A fitted model's guesses for materials that may not exist (not first-principles results):

crystal; symmetry; method; interband ε2 at 5 eV
LaY2Ti8AlO14; R3m; ML-r2SCAN meta-GGA; 2.68